# Predictions of a model fitted to DFT for possibly hypothetical materials (not simulated directly)

With ML-HSE06, we obtain for amorphous Al0.57Si0.3Sc0.1Ti0.03O1.013N0.434 (remark: a learned potential made the glass) a predicted gap with tail states of 3.87 eV. Calculations on amorphous Ta89Si11 oxide with ML-r²SCAN (remark: a learned potential made the glass) yield a predicted gap with tail states of 3.64 eV. With ML-r²SCAN, we obtain for amorphous (SiO2)0.87(Sc2O3)0.096(La2O3)0.034 (remark: a learned potential made the glass) a predicted gap with tail states of 4.44 eV. Calculations on amorphous (SiO2)0.773(La2O3)0.209(Y2O3)0.018 with ML-HSE06 (remark: a learned potential made the glass) yield a predicted gap with tail states of 5.81 eV.